- R-3 La4Ti3O12(10-14) on Fd-3m La2Sn2O7(100): ML-r2SCAN+rVV10 shortest interatomic distance across the interface 2.02 Å
- ScVFeCo in F-43m: ML-DFT-r2SCAN visible light transmittance of a 10 nm film 17.3 %
- Lu2Si in Pnma: ML-r2SCAN+rVV10 localised surface plasmon Q factor (−ε1/ε2) for 633 nm light 0.00
- GaZnAu3 in Cmcm, no. 63: ML-DFT-r2SCAN reflectivity at 450 nm 69.0 %
- Ag2GdLa2 in P4/mbm, no. 127: ML-DFT-r2SCAN reflectivity at 633 nm 62.3 %
- AuSn8Cu3Zn3 in Cmcm, no. 63: ML-DFT-r2SCAN density of states at the Fermi level 0.361 per eV per atom
- Cu3CdZnBa2F16 in P21, no. 4: ML-DFT-r2SCAN vibrational free energy F_vib at T = 600 K -106 meV/atom
- InPtMg6 in R-3m, no. 166: ML-DFT-r2SCAN optical absorption per unit volume of a small spherical particle in water between 700 and 1350 nm 3.31 μm²/μm³
- Ti2CoCd3O9 in P-3m1, no. 164: ML-r2SCAN+U shifted to the HSE06 gap zero-frequency electronic refractive index 2.53
- In2LaGe2 in P4/nmm, no. 129: ML-DFT-r2SCAN Im ε_inter at ħω = 0.5 eV 69
- PdSnSb in F-43m: ML-DFT-r2SCAN reflectivity at 633 nm 64.2 %
- C6H13Cl2FSe2PtRu in P-1, no. 2: ML-r2SCAN+rVV10 shifted to the HSE06 gap Abbe value 20.2
- AlAs0.1875P0.8125/InAs on AlP0.9375Sb0.0625(001): ML-HSE06 + spin-orbit coupling estimated band gap of InAs 0.339 eV
- InNbO3 in P321: ML-DFT-r2SCAN crystal binding energy relative to isolated atoms 5.79 eV atom⁻¹
- Ba3Sr9Mg4Ag4 in Cm: ML-DFT-r2SCAN atomic volume 41.2 Å³ per atom
- Cs20Ag2Cu8GeNb8MnTe40 in C2, no. 5: ML-DFT-r2SCAN crystal binding energy relative to isolated atoms 3.28 eV atom⁻¹